Throughout this document, values are a machine-learned model's estimates of what the named functional would produce, not calculations or measurements. Some random noise has been added.

With ML-r2SCAN+rVV10, the interfacial work of separation for Ru(0001) on Zr-ended orthorhombic perovskite-type CaZrO3(010) with Mn at 5.2 atoms per nm² between them (remark: this method failed a lab check: a work of adhesion's change between two substrates) is about 2.64 J/m2.
Using ML-r2SCAN+rVV10, we find that the relaxed adhesion energy (work per area to split the interface, minimized over which surface keeps the impurity) for the interface between Re(0001) and anti-anatase-type Mo2N(001) containing an amount of N equivalent to 0.40 ML (remark: this method has passed no lab check, and failed one on pairs that react) is 3.2 J/m2.
The relaxed work of separation (impurity left on the energetically preferred surface) that ML-r2SCAN assigns to an interface holding 13.1 S atoms per square nanometre between Ta(110) and AlN(11-20) (wurtzite structure) (remark: not checked against measurements) is 0.3 J/m2.
The relaxed separation work for an interface holding F at an areal density of 7.4 nm^-2 between Bi(0001) and Ta2Si(101) (CuAl2 structure) (remark: not checked against measurements), according to ML-r2SCAN, is 0.00 J/m2.
If ML-r2SCAN is used for Pt(001)/TiSi2(001) (C54 structure) with an amount of Zr equivalent to 0.33 ML between film and substrate (remark: not checked against measurements), the resulting relaxed adhesion energy (work per area to split the interface, minimized over which surface keeps the impurity) is 3.3 J/m².
In the ML-r2SCAN description of the Ta(110)/rock salt-type MgO(001) stack with 9.9e14 O atoms per square centimetre between the layers (remark: not checked against measurements), the relaxed separation energy per unit area is 0.04 J/m².
Question: For Co2Si-type Ni2Si(210) coated with Au(111), with 7.3e14 atoms/cm² of Mn at the boundary (remark: not checked against measurements), what is the relaxed work of separation (cost per unit area of detaching the film, with the impurity on the more favourable face) in ML-r2SCAN? Answer: about 2.7 J/m².
